Values estimated by a neural network for materials that may not exist (not simulated directly):

crystal & symmetry & functional & lowest Drude plasma frequency [eV] \\
\hline
Rh$_3$CrAs$_4$ & I4/mmm, #139 & ML-r2SCAN meta-GGA & 2.64 \\
Sr7Zn5InGe3Pt6 & Fmm2 & ML-r2SCAN meta-GGA & 1.71 \\
Nb$_3$Sm$_2$Si$_4$ & P4$_1$2$_1$2, #92 & ML-r2SCAN meta-GGA & 1.56 \\
Mg$_4$Ir$_3$RhLa$_8$ & R-3m, #166 & ML-r2SCAN meta-GGA & 2.35 \\
Pb$_{11}$Pt$_3$Pd$_{18}$ & I222, #23 & ML-r2SCAN meta-GGA & 2.44 \\
Cu$_8$Ga$_3$Ca$_5$Ba$_3$Ge$_2$ & Immm, #71 & ML-r2SCAN meta-GGA & 1.57 \\
Ga$_2$Y$_{10}$Mg & Fmmm, #69 & ML-r2SCAN meta-GGA & 1.37 \\
Pt$_3$Ir$_2$Ni$_3$ & Immm, #71 & ML-r2SCAN meta-GGA & 4.19 \\
FeNb$_5$Li$_7$N$_8$ & P2$_1$/m, #11 & ML-r2SCAN meta-GGA & 0.50 \\
LaZrZn & Cmcm & ML-r2SCAN meta-GGA & 2.20 \\
Pd$_8$Cu$_2$Sc & C2/m, #12 & ML-r2SCAN meta-GGA & 2.97 \\
Ti$_7$ZrP$_2$N$_4$ & P-6m2, #187 & ML-r2SCAN meta-GGA & 2.30 \\
PdFeMg$_2$ & P4/mmm, #123 & ML-r2SCAN meta-GGA & 4.03 \\
IrCuZn$_8$Mn$_3$Sc$_3$ & P-42m, #111 & ML-r2SCAN meta-GGA & 2.12 \\
Al$_2$Fe$_2$Ti$_3$ & R-3m, #166 & ML-r2SCAN meta-GGA & 1.70 \\
SnCoLa$_4$N$_2$ & P-6m2, #187 & ML-r2SCAN meta-GGA & 0.86 \\
V$_5$Ti & C2/m, #12 & ML-r2SCAN meta-GGA & 2.94 \\
Mn$_3$Ni$_7$Bi$_3$Sb$_2$Ir & Pm, #6 & ML-r2SCAN meta-GGA & 3.08 \\
Zn$_2$V$_2$CoCuTa$_2$ & P-4m2, #115 & ML-r2SCAN meta-GGA & 1.66 \\
AlZn$_6$Ag$_2$ & C2/c, #15 & ML-r2SCAN meta-GGA & 5.89 \\
MnIrNi6 & C2/m & ML-r2SCAN meta-GGA & 3.23 \\
SnIn$_4$Ag$_3$Y$_2$ & P-4m2, #115 & ML-r2SCAN meta-GGA & 2.47 \\
Au$_5$Cu$_4$GaAlLa$_{12}$ & Cmm2, #35 & ML-r2SCAN meta-GGA & 1.66 \\
W$_3$N$_2$ & R-3m, #166 & ML-r2SCAN meta-GGA & 5.25 \\